- Al3Mg (P4/mmm): ML-r²SCAN largest principal value of ωp 9.75 eV
- hexagonal Au2Ir6Pt21V3Zr (P6/mmm): ML-r²SCAN largest principal value of ωp 4.25 eV